Dy2ZrO5 (Pnma)
functional: ML-DFT (r2SCAN)
hole mass: 2.13 m_e

Fr2LuAgBr6 (Fm-3m)
functional: ML-r2SCAN+rVV10
hole mass: 0.94 m_e